Estimates for ideal, clean interfaces

When HgIn(01-12) [R-3m] on top of TaC(100) [Fm-3m] is calculated with estimated r2SCAN+rVV10, the ideal work of separation (W$_{sep}$) is 1.1 J/m^2.
When ThSe(100) [Fm-3m] on top of Zr$_2$Si(101) [I4/mcm] is calculated with estimated r2SCAN+rVV10, the ideal work of separation (W$_{sep}$) is 2.13 J/m^2.
We ran estimated r2SCAN+rVV10 on Pmmn RuB2(110) on P63/m Si3N4(10-10) (remark: this method failed a lab check: work of separation) and found that its ideal work of separation (W$_{sep}$) is 2.71 J/m^2.
We ran estimated r2SCAN+rVV10 on TiB(101) [Pnma] on top of P(010) [Cmce] (remark: this method failed a lab check: work of separation) and found that its ideal work of separation (W$_{sep}$) is 3.28 J/m^2.
When V$_3$Ge(100) [Pm-3n] on top of CoF$_2$(100) [P4$_2$/mnm] is calculated with estimated r2SCAN+rVV10 (remark: this method failed a lab check: work of separation), the ideal work of separation (W$_{sep}$) is 1.92 J/m^2.
We ran estimated r2SCAN+rVV10 on VB(010) [Cmcm] on top of LaTe(100) [Fm-3m] and found that its ideal work of separation (W$_{sep}$) is 2.27 J/m^2.
When LaPd$_3$(100) [Pm-3m] on top of Rb$_2$Se(110) [Fm-3m] is calculated with estimated r2SCAN+rVV10 (remark: this method failed a lab check: work of separation), the ideal work of separation (W$_{sep}$) is 0.91 J/m^2.
We ran estimated r2SCAN+rVV10 on Fm-3m HoS(100) on I-4 Zr3Te(100) and found that its ideal work of separation (W$_{sep}$) is 1.74 J/m^2.
When Sc$_5$Si$_3$(10-10) [P6$_3$/mcm] on top of ZrN(100) [Fm-3m] is calculated with estimated r2SCAN+rVV10, the ideal work of separation (W$_{sep}$) is 2.33 J/m^2.
When Na(110) [Im-3m] on top of MgAg(110) [Pm-3m] is calculated with estimated r2SCAN+rVV10, the ideal work of separation (W$_{sep}$) is 1.03 J/m^2.
We ran estimated r2SCAN+rVV10 on AlTi$_4$N$_3$(0001) [P6$_3$/mmc] on top of NiTiO$_3$(0001) [R-3] (remark: this method failed a lab check: work of separation) and found that its ideal work of separation (W$_{sep}$) is 4.23 J/m^2.
When Ag$_2$GeS$_3$(110) [Cmc2$_1$] on top of BaS$_3$(100) [P-42$_1$m] is calculated with estimated r2SCAN+rVV10, the ideal work of separation (W$_{sep}$) is 0.64 J/m^2.
We ran estimated r2SCAN+rVV10 on Cmce KO(110) on P21/c Ca3WO6(10-1) and found that its ideal work of separation (W$_{sep}$) is 0.77 J/m^2.
We ran estimated r2SCAN+rVV10 on In$_4$Se$_3$(100) [Pnnm] on top of KMgF$_3$(100) [Pm-3m] and found that its ideal work of separation (W$_{sep}$) is 0.39 J/m^2.
We ran estimated r2SCAN+rVV10 on Y(0001) on NbC(110) (rock salt structure) (remark: this method has passed no lab check, and failed one on pairs that react) and found that its separation work is 4.31 J/m^2.
When Ru$_4$Si$_3$(001) [Pnma] on top of Cr$_3$C(011) [Pnma] is calculated with estimated r2SCAN+rVV10, the ideal work of separation (W$_{sep}$) is 4.95 J/m^2.